Ag2HgPdF8 (#10) by ML-r²SCAN -> hole effective mass mh* 4.2 m₀
Zr6AgGe6B2Pt5 (C2/m) by ML-r²SCAN -> K0 162 GPa